Note: every value here is a machine-learned estimate of the named method's result; none was calculated or measured. Some random noise has been added.

The estimated HSE06 hybrid DFT functional places the complex binding energy (neutral defects, positive if bound) for Na on Ge's site next to vanadium on Ge's site in zinc-blende SiGe (F-43m, an ordered alloy) at about 1.59 eV.
The predicted capture energy (drop in energy on adding one neutral interstitial to the neutral cluster) for the N4V cluster in diamond-cubic Ge (Fd-3m) after capturing the sulfur interstitial, using estimated HSE06 hybrid DFT, is 1.68 eV.
The entry for elemental silicon-I containing an interstitial scandium atom attached to the Mg3V cluster records the estimated HSE06 hybrid DFT trapping energy (energy released when the neutral cluster binds one more neutral interstitial) as 2.4 eV.
For the Zn2S2V cluster in diamond-cubic Ge (Fd-3m) (remark: all defects neutral), estimated HSE06 hybrid DFT gives the total vacancy-dopant binding energy as 6.31 eV.
The short answer is that the estimated HSE06 hybrid DFT cumulative binding energy for a vacant site bordered by three Bi and one Zn in substitutional positions in diamond-cubic germanium (Fd-3m) (remark: all defects neutral) is 5.6 eV.
With exchange and correlation described by estimated HSE06 hybrid DFT, the complex binding energy (neutral defects, positive if bound) for the (Co_{Ge}–Na_{i}) defect complex in zinc blende Si0.5Ge0.5 (F-43m, No. 216, ordered alloy) is about 1.60 eV.
Going by estimated HSE06 hybrid DFT, the interstitial binding energy (relative to the existing neutral cluster and a distant neutral interstitial, positive if bound) for the sulfur interstitial attached to the vacancy-centred Te3V cluster in Si should be 1.7 eV.
The table lists the estimated HSE06 hybrid DFT binding energy (positive if they attract) (between neutral defects) for the Cl–O complex (Cl_i–O_Ge) in Ge as about 2.7 eV.
The entry for the indium-rhenium pair (In_Si–Re_Si) in diamond cubic elemental silicon records the estimated HSE06 hybrid DFT association energy for neutral defects (positive = bound) as about 0.04 eV.
The estimated HSE06 hybrid DFT result for the total vacancy-dopant binding energy of the ZnBiV complex in silicon (remark: all defects neutral) is 3.58 eV.
What does estimated HSE06 hybrid DFT give for the pair binding energy (neutral defects, positive = bound) of Y on Si's site next to interstitial vanadium in zinc-blende SiGe (F-43m, an ordered alloy)? about 1.73 eV.
